Q: What does ML-r²SCAN+rVV10 give for SnTi₃Sc₄ [Fmmm, no. 69]?
A: The volume-normalized absorption cross section of a small nanosphere in water (700–1350 nm) is 5.12 μm²/μm³.

Task: estimate the ML-DFT (r2SCAN) result for SrCu₂₀Ge₇Mo₂C [Pc, no. 7].
Answer: volume-normalized absorption cross section of a small nanosphere in water (700–1350 nm) 4.11 μm²/μm³

Q: What does ML-DFT (r2SCAN) give for LaSnBi₂ [P4/m, no. 83]?
A: The volume-normalized absorption cross section of a small nanosphere in water (700–1350 nm) is 3.81 μm²/μm³.

Task: estimate the ML-DFT (r2SCAN) result for Y2Ga2OSn3 [Pmmm].
Answer: volume-normalized absorption cross section of a small nanosphere in water (700–1350 nm) 3.43 μm²/μm³

Q: What does ML-DFT (r2SCAN) give for Ti₆Pd₃Pt₃RhAu₁₃ [R3, no. 146]?
A: The volume-normalized absorption cross section of a small nanosphere in water (700–1350 nm) is 4.18 μm²/μm³.

Task: estimate the ML-DFT (r2SCAN) result for Y₆Ru₂In [Immm, no. 71].
Answer: volume-normalized absorption cross section of a small nanosphere in water (700–1350 nm) 4.93 μm²/μm³

Q: What does ML-DFT (r2SCAN) give for Sm6SrAs2S3 [C2/m]?
A: The volume-normalized absorption cross section of a small nanosphere in water (700–1350 nm) is 17.0 μm²/μm³.

Task: estimate the ML-DFT (r2SCAN) result for Nb9Al4W3C6N2 [Cmcm].
Answer: volume-normalized absorption cross section of a small nanosphere in water (700–1350 nm) 4.55 μm²/μm³